{"formula": "Y3Sb5O12", "sg": "I-43m", "xc": "ML-r2SCAN and HSE06", "static dielectric constant ε0": 18}
{"formula": "Rb3VF8", "sg": "P6_3mc", "xc": "ML-r2SCAN+U", "static dielectric constant ε0": 7}
{"formula": "K2Cr(NO3)2Br2", "sg": "I4_1/amd", "xc": "ML-r2SCAN", "static dielectric constant ε0": 6.5}
{"formula": "Ho3In5O12", "sg": "Ia-3d", "xc": "ML-r2SCANh", "static dielectric constant ε0": 18}
{"formula": "Ca3PbSe4", "sg": "Pnnm", "xc": "ML-r2SCAN and r2SCAN+rVV10", "static dielectric constant ε0": 25}
{"formula": "Sc6AsH3O12", "sg": "I-43m", "xc": "ML-r2SCAN", "static dielectric constant ε0": 16}
{"formula": "MgGa6Fe5V3O24", "sg": "Cm", "xc": "ML-r2SCAN", "static dielectric constant ε0": 20}
{"formula": "Rb4TlHf7Mo4Nb7O42", "sg": "P1", "xc": "ML-r2SCANh", "static dielectric constant ε0": 18}
{"formula": "Ca2YMoO6", "sg": "C2/m", "xc": "ML-r2SCAN+U and HSE06", "static dielectric constant ε0": 33}
{"formula": "Sn2O(PO4)2", "sg": "Pnma", "xc": "ML-r2SCAN", "static dielectric constant ε0": 7}
{"formula": "ZrPt2O6", "sg": "Pnma", "xc": "ML-HSE06", "static dielectric constant ε0": 15}
{"formula": "ordered LiSi1.2Ge0.8P3", "sg": "Cmc2_1", "xc": "ML-r2SCANh", "static dielectric constant ε0": 11}
{"formula": "Li2PbO3", "sg": "Cmc2_1", "xc": "ML-r2SCANh", "static dielectric constant ε0": 10}
{"formula": "Cd2GaCr3S8", "sg": "R-3m", "xc": "ML-r2SCAN and HSE06", "static dielectric constant ε0": 11}
{"formula": "MnNb2O6", "sg": "P4_2/mnm", "xc": "ML-r2SCAN+U, with HSE06's ε∞", "static dielectric constant ε0": 59}
{"formula": "PrNbO4", "sg": "C2/m", "xc": "ML-r2SCAN", "static dielectric constant ε0": 16}
{"formula": "CrOF", "sg": "Cmcm", "xc": "ML-r2SCAN+U and HSE06", "static dielectric constant ε0": 6.1}
{"formula": "Bi3SbFe4O12", "sg": "Pm", "xc": "ML-r2SCAN+U, with HSE06's ε∞", "static dielectric constant ε0": 41}
{"formula": "K4Ti2SnO8", "sg": "Pmn2_1", "xc": "ML-r2SCAN", "static dielectric constant ε0": 9}
{"formula": "Rb3Ni5Br4Cl9", "sg": "Aea2", "xc": "ML-r2SCAN+U+rVV10 and HSE06", "static dielectric constant ε0": 6.1}
{"formula": "Ba2Sr2(CN2)N2", "sg": "P6_3/mmc", "xc": "ML-HSE06", "static dielectric constant ε0": 23}
{"formula": "FeTi(BO3)2", "sg": "R-3", "xc": "ML-r2SCAN+U and HSE06", "static dielectric constant ε0": 13}
{"formula": "MoCoGa", "sg": "F-43m", "xc": "ML-r2SCAN", "static dielectric constant ε0": 49}
{"formula": "Gd2Hf2AgO8", "sg": "Pmm2", "xc": "ML-r2SCAN and HSE06", "static dielectric constant ε0": 21}
{"formula": "Tl4SrU3O12", "sg": "Im-3m", "xc": "ML-r2SCAN", "static dielectric constant ε0": 34}
{"formula": "SbVO5", "sg": "P2_1/c", "xc": "ML-r2SCAN", "static dielectric constant ε0": 13}
{"formula": "KLiLaPO5", "sg": "P4/nmm", "xc": "ML-r2SCAN", "static dielectric constant ε0": 11}
{"formula": "Li2CrSe4", "sg": "Pnma", "xc": "ML-r2SCAN", "static dielectric constant ε0": 15}
{"formula": "Ga9Sb7Se9", "sg": "R3", "xc": "ML-r2SCAN", "static dielectric constant ε0": 12}
{"formula": "Y5V2O12", "sg": "C2/m", "xc": "ML-PBEsol+U", "static dielectric constant ε0": 21}
{"formula": "NiSO4", "sg": "P3", "xc": "ML-r2SCAN+U, with HSE06's ε∞", "static dielectric constant ε0": 5.8}
{"formula": "CaSb2F8", "sg": "C2/m", "xc": "ML-r2SCAN and r2SCAN+rVV10", "static dielectric constant ε0": 12}